Rough figures, taken from calculations and perturbed at random.

Going by approximate r²SCAN, the grain-boundary segregation free energy ΔG$_{seg}$ for the Ni host with Mo solute at T = 400 K should be about 0.00 eV.
For diffusion of the Sn$_\text{Ag}$-Va$_\text{Ag}$ complex in silver, approximate r²SCAN gives the solute-vacancy binding energy (positive = attractive) as about 0.1 eV.
Within approximate HSE06 + spin-orbit coupling, the electron barrier from Si$_{0.15625}$Ge$_{0.84375}$ into Ge for the Ge$_{0.84375}$Si$_{0.15625}$/Ge heterojunction (substrate: Ge(110)) comes to -0.16 eV.
What does approximate r²SCAN+rVV10 with HSE06 band edges give for the electron barrier from Si$_2$CN$_4$ into RuSi of cubic RuSi(100) on an orthorhombic Si$_2$CN$_4$(100) substrate? about -2.79 eV.
Next is the Sb_Si defect coordinated to 3 Ti and 3 Si at site 1 in plane 1 of Si/a-Ti$_{0.50}$Si$_{0.50}$ junction sample 7, where approximate HSE06 + spin-orbit coupling puts the electron injection barrier shift at -0.1 eV.
The migration barrier in the (0 0 1) plane for interstitial gallium diffusion in zinc oxide (q = +3) (remark: In r2SCAN a form with the displaced host atom further from the guest, or the host further rearranged, lies up to 0.3 eV below the lowest compact form), according to approximate HSE06, is 1.74 eV.
The predicted n-SBH for rhombohedral PtCoO$_2$(0001) deposited on monoclinic SrNb$_2$O$_6$(011) (remark: this method failed a lab check: a barrier's change between two metals on one substrate), using approximate r²SCAN+rVV10 with HSE06 band edges, is 0.77 eV.
Note that the approximate HSE06 pair binding energy (neutral pair from neutral constituents, positive if bound) for N on O's site next to N on O's site in wurtzite ZnO (P63mc) is about 0.11 eV.
The predicted electron injection barrier shift for an amorphous Ti$_{0.50}$Si$_{0.50}$ contact on Si (wide sample 9) with Se in place of the Si atom at site 1 in the film (adjacent to 2 Ti and 2 Si), using approximate r²SCAN (VASP, relaxed), is 0.0 eV.
For reference, the approximate HSE06 E$_{seg}$ (from bulk Si) for interstitial fluorine at the interface of germanium grown on (110)-oriented silicon (1.59×10¹⁴/cm²) is about 0.08 eV.
Q: What is the approximate r²SCAN+rVV10 with HSE06 band edges hole barrier from MoS$_2$ into YOBr for a vertical YOBr/MoS$_2$ heterostructure of monolayers (remark: this method failed a lab check: barrier for holes)? A: about 1.71 eV.
